Provenance: each value below was estimated by a machine-learned model emulating the named method, and none was calculated or measured. Some random noise has been added.

The interface segregation energy (referenced to the dopant inside the semiconductor, negative if the best interface site attracts it) that ML-predicted r2SCAN assigns to an interstitial Cr atom at an interface site in the HfIr3/SiGe(110) stack (remark: an idealized interface) is -1.59 eV.
With ML-predicted r2SCAN, the segregation energy (minimum dopant energy over interface sites minus its energy within the semiconductor) for As substituting for Si at the junction of amorphous Sn0.6Zn0.4O1.6 and Si(001) (remark: an idealized interface; a learned potential made the glass) is -0.9 eV.
For a system consisting of the Mn_i defect where Lu5Si3 meets Si(001) (remark: an idealized interface), the ML-predicted r2SCAN segregation energy (best interface site versus semiconductor bulk, negative values favour pile-up) is -2.5 eV.
Applied to interstitial N at the Rh/Si(111) interface (remark: an idealized interface), ML-predicted r2SCAN gives the interfacial dopant segregation energy as -1.65 eV.
The predicted best-site segregation energy for substitutional Mg located at the Si(110)/RuO2 (rutile type) boundary (remark: an idealized interface), using ML-predicted r2SCAN, is about -2.55 eV.
System: In on the Si sublattice at the interface of Si(001) with an overlayer of Au (fcc) (remark: an idealized interface); functional: ML-predicted r2SCAN; segregation energy per atom (most stable interface position minus a position inside the semiconductor): -1.0 eV.
For an interface between NiSi2 and SiGe(001) containing interstitial C (remark: an idealized interface), we find the ML-predicted r2SCAN segregation energy per dopant atom to be -1.38 eV.
With ML-predicted r2SCAN, the interfacial dopant segregation energy for one C atom in place of a host Si atom placed at the PtZn-on-SiGe(110) interface (remark: an idealized interface) is -0.7 eV.
Applied to a single C atom replacing Si at the plane of contact between Y5Sn3 and Si(001) (remark: an idealized interface), ML-predicted r2SCAN gives the interface segregation energy as about -1.75 eV.
The ML-predicted r2SCAN prediction for the energy of segregation (dopant at the optimal interface site minus dopant in the semiconductor) of a single Ag interstitial at the Si(111) face beneath a layer of TaRu (remark: an idealized interface) is -2.36 eV.
For the interface segregation energy (referenced to the dopant inside the semiconductor, negative if the best interface site attracts it) of the BaGe6/Si(110) interface with an extra C atom between lattice sites (remark: an idealized interface), ML-predicted r2SCAN yields about -0.92 eV.
Result for C occupying one Si site at the PtGe2/Si(001) interface (remark: an idealized interface), ML-predicted r2SCAN level, segregation energy (energy change on moving the dopant from inside the semiconductor to its most stable interface site): -1.0 eV.
At the ML-predicted r2SCAN level, the dopant segregation energy (positive if the dopant prefers the semiconductor interior to every interface site) for the Sc_i defect at an interface site in the Ir2Si (Co2Si type)/Ge(111) stack (remark: an idealized interface) is -2.97 eV.
We report the ML-predicted r2SCAN segregation energy (minimum dopant energy over interface sites minus its energy within the semiconductor) for the N_Ge substitutional defect located at the Ge(001)/ScGe boundary (remark: an idealized interface) as about -3.4 eV.
For Nb at an interstitial site at the interface that Ge(110) forms with HfGe (FeB type) (remark: an idealized interface), the minimum segregation energy (interface minus semiconductor interior, at the most favourable site) expected from ML-predicted r2SCAN is -3.2 eV.
